A fitted model's guesses for possibly hypothetical materials.

We ran ML-r2SCAN+rVV10 on In3AsS2 (space group Immm) and found that its ε″ (interband, 0.75 eV) is 11.9.

When Mg4Ni3Ag2Ir3 (space group Imm2) is calculated with ML-DFT-r2SCAN, the ε″ (interband, 0.75 eV) is 54.

When Ba2RuPtGa6 (space group P3m1) is calculated with ML-DFT-r2SCAN, the ε″ (interband, 0.75 eV) is 34.9.

When HoNb3Al6Fe3Au (space group C2/m) is calculated with ML-DFT-r2SCAN, the ε″ (interband, 0.75 eV) is 49.7.

We ran ML-DFT-r2SCAN on Hf2Mg2Zr3Sc3Ag5 (space group R-3) and found that its ε″ (interband, 0.75 eV) is 53.

We ran ML-DFT-r2SCAN on Ti6Mo17Pd2PtW2 (space group R-3m) and found that its ε″ (interband, 0.75 eV) is 87.

When BaLa2N6 (space group P6/mmm) is calculated with ML-DFT-r2SCAN, the ε″ (interband, 0.75 eV) is 15.5.

We ran ML-DFT-r2SCAN on Sn7In3 (space group P4/nmm) and found that its ε″ (interband, 0.75 eV) is 102.

We ran ML-DFT-r2SCAN on TiRu3Ga2 (space group P4/mmm) and found that its ε″ (interband, 0.75 eV) is 20.0.

When Ca4PtSi3 (space group Pm) is calculated with ML-DFT-r2SCAN, the ε″ (interband, 0.75 eV) is 14.3.

We ran ML-DFT-r2SCAN on Sc4RhAg3 (space group R-3m) and found that its ε″ (interband, 0.75 eV) is 24.1.

We ran ML-DFT-r2SCAN on Ca5Ag2Bi (space group I4/mcm) and found that its ε″ (interband, 0.75 eV) is 36.9.

When Sc5Ag2Te (space group I4/mcm) is calculated with ML-DFT-r2SCAN, the ε″ (interband, 0.75 eV) is 47.9.

When Ba2ZnAg (space group Amm2) is calculated with ML-DFT-r2SCAN, the ε″ (interband, 0.75 eV) is 40.7.

We ran ML-DFT-r2SCAN on Hf14Sc14Ag9Au3 (space group I4/mmm) and found that its ε″ (interband, 0.75 eV) is 43.0.

When Sr2PdAl7 (space group Pc) is calculated with ML-DFT-r2SCAN, the ε″ (interband, 0.75 eV) is 41.7.

We ran ML-DFT-r2SCAN on Sr2Rh2Co15 (space group R-3m) and found that its ε″ (interband, 0.75 eV) is 60.

When Mg2In22Co3Sb4Pd (space group P-6m2) is calculated with ML-DFT-r2SCAN, the ε″ (interband, 0.75 eV) is 90.

We ran ML-DFT-r2SCAN on Sr3Pt2Ga3 (space group C2/m) and found that its ε″ (interband, 0.75 eV) is 45.4.

When Zr6PtSb2 (space group P-62m) is calculated with ML-DFT-r2SCAN, the ε″ (interband, 0.75 eV) is 34.8.

We ran ML-DFT-r2SCAN on Ca5YIn6 (space group Immm) and found that its ε″ (interband, 0.75 eV) is 23.7.

When Ni8Si2As (space group C2/m) is calculated with ML-DFT-r2SCAN, the ε″ (interband, 0.75 eV) is 42.9.

We ran ML-DFT-r2SCAN on CaAgZn5 (space group Pnma) and found that its ε″ (interband, 0.75 eV) is 64.

When La2ZrF (space group R-3m) is calculated with ML-DFT-r2SCAN, the ε″ (interband, 0.75 eV) is 49.7.